Estimated by a model fitted to DFT

| Formula | Space group | System | Functional | Result |
|---|---|---|---|---|
| monoclinic HfO2 | - | extra K atom between lattice sites and interstitial Cr side by side | ML-predicted HSE06 | charge-conserving binding energy for Cr_i(+4) + K_i(+1) → Cr_i–K_i(+5) -0.59 eV |
| wurtzite AlN | - | interstitial H beside Ga at an Al site | surrogate HSE06 | reaction energy gain for Ga_Al(0) + H_i(-1) → Ga_Al–H_i(-1) 0.06 eV |
| zincite (ZnO) | - | Y at a site normally held by Zn with Na on the Zn sublattice as its nearest neighbour | ML-predicted HSE06 | pair binding energy (Na_Zn(-1) + Y_Zn(+1) → Na_Zn–Y_Zn(0)) 0.5 eV |
| alpha-SnO | P4/nmm | complex of substitutional Al on the Sn sublattice and S substituting for O | ML-predicted HSE06 | Fermi-level-dependent binding energy at the valence band's top 0.16 eV |
| zinc-blende SiGe | F-43m | In_Ge-F_i pair, an ordered alloy | ML-estimated HSE06 | association energy for In_Ge(-1) + F_i(+1) → In_Ge–F_i(0) 0.57 eV |
| zinc-blende ZnS | - | 1NN complex of I occupying one S site with the N-on-S substitution | estimated HSE06 | charge-conserving binding energy for I_S(+1) + N_S(-1) → I_S–N_S(0) 0.61 eV |
| monoclinic ZrO2 | - | I on O's site next to Ta on Zr's site | surrogate HSE06 | reaction energy gain for I_O(+1) + Ta_Zr(0) → I_O–Ta_Zr(+1) 0.36 eV |
| bulk 2H-MoS2 | - | one Nb atom in place of a host Mo atom next to the Na_i defect | estimated HSE06 | binding energy (positive if they attract) (between neutral defects) 1.82 eV |
| tetragonal SrTiO3 | - | nearest-neighbour pair of one Ge atom in place of a host Ti atom and a single S atom replacing O | ML-estimated HSE06 | pair binding energy (Ge_Ti(0) + S_O(+2) → Ge_Ti–S_O(+2)) 0.2 eV |
| diamond | - | As at a site normally held by C and Zn substituting for C on neighbouring sites | ML-HSE06 | binding energy (positive if they attract) (Fermi level at the conduction band's bottom) 1.64 eV |
| θ-Al2O3 | - | Na_Al substitutional defect adjacent to a single N atom replacing O | ML-estimated HSE06 | energy gain upon N_O(+2) + Na_Al(+1) → N_O–Na_Al(+3) 4.32 eV |
| rutile SnO2 | - | nearest-neighbour pair of Sc at a site normally held by Sn and Be at a site normally held by Sn | ML-estimated HSE06 | complex binding energy, Be_Sn(-1) + Sc_Sn(-1) → Be_Sn–Sc_Sn(-2) 0.2 eV |
| hexagonal La2O3 | P-3m1 | single Si atom replacing La with one Si atom in place of a host La atom as its nearest neighbour | ML-HSE06 | pair binding energy for a Fermi level at mid-gap 0.33 eV |
| zinc-blende InP | F-43m | one K atom in an interstitial position and the Be_i defect on neighbouring sites | ML-estimated HSE06 | binding energy (positive if they attract) (Be_i(+2) + K_i(+1) → Be_i–K_i(+3)) -0.53 eV |
| cuprite (Cu2O) | - | Mo-on-Cu substitution paired with F on the O sublattice at nearest-neighbour distance | ML-estimated HSE06 | reaction energy gain for F_O(+1) + Mo_Cu(+1) → F_O–Mo_Cu(+2) -0.7 eV |
| rhombohedral LaAlO3 | - | S on O's site next to interstitial Ni | ML-HSE06 | binding energy of the neutral pair 0.46 eV |